According to ML-r2SCAN+rVV10, a (100)-oriented KAg3Te2 surface (C2/m, #12) has an ionization potential of 4.02 eV.

According to ML-r2SCAN, the a-SiO2–ZrHf interface (remark: a learned potential made the glass; this method failed a lab check) has an effective work function of 3.69 eV.

At the ML-r2SCAN level, HfTi3Pd2Se6 (R3m, #160) shows a shear modulus of 30.0 GPa.

According to ML-r2SCAN with HSE06 band edges, F on the O site in SrSiO3 (I4/mcm, #140) (in the growth that favours it most) (remark: further charges may be stable) has a formation energy with Fermi level in mid gap of 0.07 eV.

According to ML-r2SCAN, the a-ZrO2–crystalline Zr3TiC4 interface, with 7 O/nm² at the interface (remark: a learned potential made the glass; this method failed a lab check) has an effective work function of 3.80 eV.

According to ML-r2SCAN+rVV10 with HSE06 band edges, Sm on the Mg site in MgCd4S5 (R3m, #160) (remark: further charges may be stable; 4f levels left out) has a transition level above valence band (+1/0) of 2.38 eV.

According to ML-r2SCAN, amorphous As79Al21 oxide (remark: a learned potential made the glass) has a predicted gap with tail states of 3.42 eV.

At the ML-r2SCAN level, LiGaS2 (I-42d, #122) shows a hole mass of 0.94 m_e.

At the ML-r2SCAN level, Sr3Mg2SiPt9 (P4mm, #99) shows a resistivity at 300 K of 16.5 μΩ cm.

At the ML-r2SCAN level, Sc2Si2S7 (P2_1/c, #14) shows a predicted band gap of 2.14 eV.

At the ML-r2SCAN level, RhTaO4 (Cmm2, #35) shows a shear modulus of 93 GPa.

At the ML-r2SCAN+rVV10 level, a-In14.9Ga11.4Sn8.3Zn4.7O60.7 (remark: a learned potential made the glass) shows a formation energy of -1.82 eV/atom.

At the ML-r2SCAN level, a neutral Ni vacancy in Ni2ZnGe (Fm-3m) (Ni-rich) shows a formation energy of -0.01 eV.

At the ML model of the study of adsorption in HSE06+D4 (starting from r2SCAN's structures) level, a (10-11)-oriented DyPdIn5 surface (P-6m2, #187) shows an adsorption energy of H by HSE06+D4 of -0.14 eV.

At the ML-r2SCAN+rVV10 level, the gold(110)/ML titanium trisulfide junction shows a unrelaxed work of separation of 0.79 J/m².

According to ML-r2SCAN+rVV10, the lead(111)/aluminum fluoride (10−10) interface (remark: this method failed a lab check) has a work of separation of 0.19 J/m².

At the ML-r2SCAN+rVV10 with HSE06 band edges level, the rhodium(100)/ML hafnium disulfide junction (remark: this method failed a lab check) shows an electron barrier of 0.60 eV.

At the ML-r2SCAN+rVV10 level, InGaSb2(100) [zincblende (110)]/bismuth scandate (010) (remark: this method failed a lab check) shows a work of separation of 0.73 J/m².

At the ML-r2SCAN level, a (10-11)-oriented Y2ZrO surface (P6_3/mmc, #194) shows a surface energy of 1.20 J/m2.

At the ML-r2SCAN+rVV10 with HSE06 band edges level, the lead(001)/calcium fluoride (111) interface shows an electron barrier of 3.69 eV.

At the ML-r2SCAN level, SrZr(AsO4)2 (C2/m, #12) shows a bulk modulus of 53 GPa.

At the ML-HSE06 + spin-orbit coupling level, a Si1−xGex (x = 0.34375)/gallium arsenide heterostructure grown on GaAs(001) (remark: this method failed a lab check) shows a hole barrier from the first layer into the second of 0.12 eV.

According to ML-DD-RSH-CAM, an Al self-interstitial in MgAl2O4 (Fd-3m, #227) (remark: further charges may be stable) has a transition level above valence band (+1/0) of 8.60 eV.

At the ML-r2SCAN+rVV10 level, Zr2Si2SbTe (I4mm) shows a bulk modulus of 104 GPa.

According to ML-r2SCAN+rVV10 with HSE06 band edges, R-3m TlBiS2(10-14) on Pnma LaAsTe(001) has a valence offset (film less substrate) of -0.53 eV.

According to ML-r2SCAN+rVV10, bilayer Sr(OH)2 (remark: this method failed a lab check) has a work of separation of 0.477 J/m².

At the ML-r2SCAN+rVV10 level, La2H6RhS6Br3 (C2/c, #15) shows an electron effective mass of 3.0 m_e.

At the ML-r2SCAN level, a (211)-oriented WTc2Sn surface (Fm-3m, #225) shows a work function of 4.30 eV.

According to ML-HSE06, FrSiON (Cmce) has a predicted band gap of 3.81 eV.

According to ML-r2SCAN+rVV10, TaRu(110)/antimony(0001) (remark: this method failed a lab check) has a work of separation of 2.09 J/m².

According to ML-r2SCAN+rVV10, BaCaLaAsO6 (P2_1, #4) has a predicted band gap of 4.44 eV.

According to ML-r2SCAN+rVV10, a-Y14.6Nb12.9Al7.3O65.2 (remark: a learned potential made the glass) has a density of 4.80 g/cm³.